Surrogate-model predictions

- C in Fd-3m, complex of substitutional Pt on the C sublattice and a Fe interstitial: surrogate HSE06 binding energy at E_F = mid-gap 3.15 eV
- SiC in P63mc, Sr hopping via vacancies, 4H, on C's site, paired with a vacancy of C, charge +2: surrogate r2SCAN migration barrier 4.97 eV
- baddeleyite-type HfO2, nearest-neighbour pair of Mn on the Hf sublattice and La at a site normally held by Hf: ML-predicted HSE06 (remark: shallow levels aren't counted) transition level above valence band (-3/-4) 5.31 eV
- tetragonal SrTiO3, Cr interstitial immediately neighbouring Fe occupying one Ti site: surrogate HSE06 (remark: shallow levels aren't counted) location of ε(+2/+1) above the valence band edge 1.68 eV
- β-Ga2O3, In on Ga's site next to Se on O's site: ML-estimated HSE06 binding energy of the neutral pair -0.1 eV
- crystalline InGaZnO4, with Ga and Zn ordered in rows, vacancy of O next to interstitial Na: estimated HSE06 binding energy (positive if they attract) (between neutral defects) 0.3 eV
- Co, substitutional Si on the Co sublattice diffusing with a Co vacancy, hcp: estimated r2SCAN migration barrier 0.8 eV
- β-Si3N4, Al at a Si site next to a Sn_Si substitution: estimated HSE06 charge-conserving binding energy for Al_Si(-1) + Sn_Si(0) → Al_Si–Sn_Si(-1) -0.09 eV
- Cu2O, interstitially diffusing S in charge state 0, cuprite: ML-estimated r2SCAN migration enthalpy 0.5 eV
- A-type La2O3, Ge on La's site next to N on O's site: ML-predicted HSE06 (remark: shallow levels aren't counted) transition level for -2/-4 relative to the VBM 4.73 eV
- MgO, interstitially diffusing Nb with charge +5, rock-salt: ML-HSE06 migration energy 3.57 eV
- α-Al2O3, Cl on O's site next to interstitial F: estimated HSE06 complex binding energy for total charge +2 0.42 eV